Machine-learning estimates, not calculations

According to ML-predicted HSE06, a single Ni interstitial immediately neighbouring interstitial Na in Si-I has a binding energy (positive if they attract) (between neutral defects) of 0.06 eV.
According to ML-HSE06, Cd on Mg's site next to interstitial H in periclase (MgO) has a complex binding energy with E_F at the conduction band's bottom of 0.24 eV.
According to ML-predicted HSE06, the Sc_Hf-N_i complex in monoclinic HfO2 has a binding energy in the neutral charge state of 2.57 eV.
At the ML-HSE06 level, substitutional P on the O sublattice beside Mg substituting for Ga in beta-Ga2O3 shows a binding energy (positive if they attract) (Fermi level at the conduction band's bottom) of -0.89 eV.